Estimates, from a fitted model

For each compound: ML-estimated Young modulus [GPa]; ML-estimated thermal conductivity [W/mK]; ML-estimated heat of formation [eV per atom]; ML-estimated Debye temperature [K]
Co3N0.75C0.25: 210 5.1 0.05 430
YSi1.503Pb0.167: 124 14 -0.70 370
BaSrGe: 37.8 0.79 -0.59 190
Ti0.2Nb0.8C [Fm-3m]: 498 43 -0.79 820
As2Sn2Pd7: 101 20 -0.50 220
NiTi3: 124 9 -0.25 380
Zr0.02Pt0.98: 167 52 -0.04 240
SrEr2Ir3O10: 181 2.8 -2.16 360
Ca0.3Sr0.7FeO2: 141 3.0 -2.34 410
Tb2CdGa2O7: 161 3.7 -2.81 420
NaSi0.95Ge0.05: 29.4 1.4 -0.08 320
H7O2ClCd: 23.4 1.2 -0.72 260
Dy3Ru2.74Si1.26 [Cmcm]: 123 9 -0.67 260
YSr0.93Co0.07Sb: 74 1.1 -1.00 230
Sc0.43In1.57Si2O7: 188 4.6 -2.77 560
TaTiW: 204 27 -0.09 300
Lu4P2O: 147 3.4 -1.86 290
BaCl2H14N2: 23.4 1.5 -0.52 280
B2Ir: 287 39 -0.17 420
Zr0.32W0.68C: 438 24 -0.41 540
ErAg3P2O8: 78 1.1 -2.15 310
K2Ga2SeO3: 61 2.5 -1.90 300
Ba0.42Ni4Sb10.45Sn1.55: 110 12 -0.24 250
MnB1.93Sb0.07: 329 29 -0.24 780